Machine-learning estimates, not calculations

4H-silicon carbide (space group P6$_3$mc), (N$_{\mathrm{C}}$ + Cl$_{\mathrm{C}}$) complex
functional: surrogate hybrid DFT (HSE06)
binding energy of the complex (neutral pair from neutral constituents, energy released on pairing): 1.12 eV

wurtzite gallium nitride, (Vac$_{\mathrm{Ga}}$ + Hf$_{\mathrm{Ga}}$) complex
functional: ML-predicted hybrid DFT (HSE06)
binding energy of the complex ((Hf$_{\mathrm{Ga}}$-Vac$_{\mathrm{Ga}}$)′ formed from Hf$_{\mathrm{Ga}}^{•}$ + Vac$_{\mathrm{Ga}}$′′, energy released on pairing): 1.49 eV

HfZrO$_4$ (HZO) (space group Pc), (Ga$_{\mathrm{O}}$ + As$_{\mathrm{Hf}}$) complex, an ordered alloy
functional: ML-estimated hybrid DFT (HSE06)
binding energy of the complex ((As$_{\mathrm{Hf}}$-Ga$_{\mathrm{O}}$)$^{••••••}$ formed from As$_{\mathrm{Hf}}^{•}$ + Ga$_{\mathrm{O}}^{•••••}$, energy released on pairing): 0.43 eV

silicon-I, (Mn$_{\mathrm{i}}$ + Vac$_{\mathrm{Si}}$) complex
functional: ML-hybrid DFT (HSE06)
binding energy of the complex (Fermi energy at the valence band edge, energy released on pairing): 1.87 eV

m-hafnium oxide, (Fe$_{\mathrm{i}}$ + Ti$_{\mathrm{Hf}}$) complex
functional: surrogate hybrid DFT (HSE06)
binding energy of the complex ((Ti$_{\mathrm{Hf}}$-Fe$_{\mathrm{i}}$)$^{•}$ formed from Ti$_{\mathrm{Hf}}^{×}$ + Fe$_{\mathrm{i}}^{•}$, energy released on pairing): 0.34 eV